Surrogate-model predictions

| Crystal | Functional | Remark | Work of separation [J/m²] |
|---|---|---|---|
| Zr2InN (0001) [P6_3/mmc] on TaIr3 (111) [Pm-3m] | ML-predicted r2SCAN+rVV10 | - | 5.34 |
| TaN (10-10) [P-62m] on TlErS2 (0001) [R-3m] | ML-predicted r2SCAN+rVV10 | this method failed a lab check: work of separation | 1.02 |
| P6/mmm HfB2(10-11) on F-43m AlSb(111)B | ML-predicted r2SCAN+rVV10 | this method failed a lab check: work of separation | 1.66 |
| FeNi (001) [P4/mmm] on LaH2 (111) [Fm-3m] | ML-predicted r2SCAN+rVV10 | - | 1.89 |
| P4/mmm CoPt(001) on Fm-3m Co2MnSi(110) | ML-predicted r2SCAN+rVV10 | - | 4.48 |
| CaO (100) [Fm-3m] on BaGeF6 (01-12) [R-3m] | ML-predicted r2SCAN+rVV10 | - | 0.45 |
| Pnma YScO3(100) on F-43m GaAs(110) | ML-predicted r2SCAN+rVV10 | - | 1.34 |
| F-43m BP(111)B on R-3 CaSnO3(0001) | ML-predicted r2SCAN+rVV10 | - | 0.88 |
| LaRu2 (111) [Fd-3m] on NbTe4 (111) [P4/mcc] | ML-predicted r2SCAN+rVV10 | - | 2.44 |
| Pm-3m TmIn3(110) on Fm-3m ZrC(100) | ML-predicted r2SCAN+rVV10 | - | 1.86 |
| Be(0001) on HfC(110) (rock salt structure) | ML-predicted r2SCAN+rVV10 | this method has passed no lab check, and failed one on pairs that react | 3.92 |
| Ti (0001) bonded to delafossite-structured PtCoO2 (11−20) | ML-predicted r2SCAN+rVV10 | this method has passed no lab check, and failed one on pairs that react | 5.2 |
| P63/mcm Zr5Ge3(10-10) on P63/mmc WS2(0001) | ML-predicted r2SCAN+rVV10 | this method failed a lab check: work of separation | 1.74 |
| I4/m Nb5Te4(110) on C2/m NbTe2(10-1) | ML-predicted r2SCAN+rVV10 | - | 0.48 |
| PtSb (10-10) [P6_3/mmc] on TiN (100) [Fm-3m] | ML-predicted r2SCAN+rVV10 | - | 0.91 |
| Co(0001) on B-ended ScB2(11−21) (aluminium diboride structure) | ML-predicted r2SCAN+rVV10 | this method has passed no lab check, and failed one on pairs that react | 4.62 |
| TaN (11-20) [P-62m] on YSi2 (10-10) [P6/mmm] | ML-predicted r2SCAN+rVV10 | - | 1.88 |
| P63/mmc Ru(10-11) on Pnma PbBr2(001) | ML-predicted r2SCAN+rVV10 | this method failed a lab check: work of separation | 1.09 |
| NbO (110) [Pm-3m] on NbB (001) [Cmcm] | ML-predicted r2SCAN+rVV10 | - | 3.36 |
| Fe3Si (110) [Fm-3m] on SrHCl (001) [P4/nmm] | ML-predicted r2SCAN+rVV10 | this method failed a lab check: work of separation | 0.43 |
| Pm-3m RuAl(100) on P6/mmm BaAg5(0001) | ML-predicted r2SCAN+rVV10 | - | 2.96 |
| TiSi2 (111) [Fddd] on WC (11-20) [P-6m2] | ML-predicted r2SCAN+rVV10 | - | 3.48 |
| Ag2F (01-11) [P-3m1] on CuAl (001) [C2/m] | ML-predicted r2SCAN+rVV10 | - | 2.22 |
| W (110) [Im-3m] on PdHg (101) [P4/mmm] | ML-predicted r2SCAN+rVV10 | - | 3.46 |
| Fm-3m Cu(111) on P4/nmm CuMnAs(001) | ML-predicted r2SCAN+rVV10 | - | 3.21 |
| LaGa2 (10-12) [P6/mmm] on CsPbBr3 (100) [Pm-3m] | ML-predicted r2SCAN+rVV10 | this method failed a lab check: work of separation | 1.29 |
| YH2 (110) [Fm-3m] on Na3As (10-10) [P6_3/mmc] | ML-predicted r2SCAN+rVV10 | this method failed a lab check: work of separation | 0.86 |
| Pb (001) bonded to rock salt-structured HfC (110) | ML-predicted r2SCAN+rVV10 | this method has passed no lab check, and failed one on pairs that react | 2.16 |
| Ti (0001) bonded to rock salt-structured NbC (001) | ML-predicted r2SCAN+rVV10 | this method has passed no lab check, and failed one on pairs that react | 4.06 |
| Cmcm YGe3(010) on Fm-3m Co(111) | ML-predicted r2SCAN+rVV10 | - | 3.64 |
| Ag (111) [Fm-3m] on Ca2Ge (100) [Pnma] | ML-predicted r2SCAN+rVV10 | this method failed a lab check: work of separation | 1.11 |
| InAs (111)A [F-43m] on CuI (0001)B [P6_3mc] | ML-predicted r2SCAN+rVV10 | - | 1.01 |